Predictions of a model fitted to DFT for known or invented materials (not calculations)

[ML-DFT (r2SCAN)] Ba3O(CO4) [I4/mcm]: mean electron effective mass = 1.14 electron masses
[ML-hybrid DFT (HSE06)] GeO2 [P3121], N on Ge's site (remark: further charges may be stable): transition level above valence band (+1/0) = 2.66 eV
[ML-r2SCAN+rVV10] Li3Ti3Co5Ge6Mo2 [P31m]: formation energy = -0.44 eV per atom
[ML-r2SCAN+rVV10] YSe3 in bilayer form (remark: this method failed a lab check): work of separation = 0.372 J/m²
[ML-r2SCAN+rVV10 with HSE06 band edges] rhombohedral Ni3Se2(10-11)/γ-Bi2MoO6(110) (remark: this method failed a lab check): electron barrier = 0.38 eV
[ML-r2SCAN+rVV10] film of hexagonal Hf2S(0001) on hexagonal TiB2(0001) (remark: this method failed a lab check): work of separation = 6.22 J/m²
[ML-hybrid DFT (HSE06)] Ir3Ge5 [P21/c]: predicted band gap = 0.00 eV
[ML-r2SCAN and r2SCAN+rVV10] C21H30AuF6Sb [R3]: electronic permittivity = 2.55
[ML-DFT (r2SCAN)] La(OH)Cl [P63mc]: hole mass = 4.5 m_e
[ML-r2SCAN+rVV10 with HSE06 band edges] wurtzite-structured GaN(11−20) covered by Ru(0001): electron barrier = 1.34 eV
[ML-r2SCAN+rVV10 with HSE06 band edges] cubic PdCu3(110)/cubic GaAs(100), fit 2 (remark: this method failed a lab check): electron barrier = 0.96 eV
[ML-r2SCAN+rVV10] film of cubic RbF(100) on hexagonal GaN(10-10), fit 2 (remark: this method failed a lab check): work of separation = 0.72 J/m²
[ML-DFT (r2SCAN)] InGe3N5 [Pm], (10-1) surface: ionization potential = 5.46 eV
[ML-r2SCAN+rVV10 with HSE06 band edges] cubic Mg3NF3(100)/enargite Cu3AsS4(010): valence offset (film less substrate) = -1.49 eV
[ML-DFT (r2SCAN)] (110) HfSnO3 surface [P4mm], from the bulk band edges: ionization potential = 5.26 eV
[ML-DFT (r2SCAN)] YAuF6 [Cmme], temperature: 300 K: isotopically pure lattice thermal conductivity = 3.04 W/(m K)